Predictions of a model fitted to DFT for materials that may not exist:

AlRhTiMg (space group F-43m) | ML-DFT (r2SCAN) | first-order pressure coefficient of the electronic gap: 11 meV/GPa
BeSiHgGeS6 (space group Cm) | ML-DFT (r2SCAN) | first-order pressure coefficient of the electronic gap: 26 meV/GPa
BaCrTiP3O12 (space group R3c) | ML-r²SCAN+U | first-order pressure coefficient of the electronic gap: 11 meV/GPa
Bi8Al15IrAs8 (space group C2) | ML-DFT (r2SCAN) | first-order pressure coefficient of the electronic gap: 15 meV/GPa
SnTl2F6 (space group Fm-3m) | ML-r²SCAN+rVV10 | first-order pressure coefficient of the electronic gap: -173 meV/GPa
CaSr2F6 (space group P4_2/mnm) | ML-r²SCAN+U | first-order pressure coefficient of the electronic gap: 46 meV/GPa
ZnCeBa2P12S17 (space group Pc) | ML-r²SCAN+rVV10 | first-order pressure coefficient of the electronic gap: -28 meV/GPa
BaMn(NO3)2 (space group R-3) | ML-r²SCAN+U | first-order pressure coefficient of the electronic gap: -65 meV/GPa
Cd2MgLi2S6O (space group Cm) | ML-r²SCAN+rVV10 | first-order pressure coefficient of the electronic gap: 22 meV/GPa
CuYCaSe3 (space group P2_1/m) | ML-r²SCAN+rVV10 | first-order pressure coefficient of the electronic gap: -22 meV/GPa
Sb12GeO20 (space group I23) | ML-DFT (r2SCAN) | first-order pressure coefficient of the electronic gap: -30 meV/GPa
Na2PtO6H6 (space group P-3) | ML-r²SCAN+rVV10 | first-order pressure coefficient of the electronic gap: 0 meV/GPa
Ta3NbW4O16 (space group Pm) | ML-r²SCAN+rVV10 | first-order pressure coefficient of the electronic gap: -7 meV/GPa
Y6Sr4Te2Se10O (space group P2/m) | ML-r²SCAN+rVV10 | first-order pressure coefficient of the electronic gap: -48 meV/GPa
MnTe2O6 (space group P3_1) | ML-r²SCAN+U | first-order pressure coefficient of the electronic gap: -35 meV/GPa
RbLi2In2S7 (space group P2/m) | ML-r²SCAN+rVV10 | first-order pressure coefficient of the electronic gap: -12 meV/GPa
K2CAsPO7 (space group P21/m) | ML-DFT (r2SCAN) | first-order pressure coefficient of the electronic gap: 13 meV/GPa
Ba3Sr2Mo2N6 (space group C2/c) | ML-DFT (r2SCAN) | first-order pressure coefficient of the electronic gap: -1 meV/GPa
MoMgSr2N4 (space group Pmn2_1) | ML-DFT (r2SCAN) | first-order pressure coefficient of the electronic gap: 23 meV/GPa
Ag5RbSe3 (space group Pmma) | ML-DFT (r2SCAN) | first-order pressure coefficient of the electronic gap: 0 meV/GPa
Na6OSI2 (space group P3m1) | ML-DFT (r2SCAN) | first-order pressure coefficient of the electronic gap: 112 meV/GPa
MnAg2F6 (space group Fm-3m) | ML-r²SCAN+U | first-order pressure coefficient of the electronic gap: -84 meV/GPa
Pd2Bi2O7 (space group Fd-3m) | ML-DFT (r2SCAN) | first-order pressure coefficient of the electronic gap: 2 meV/GPa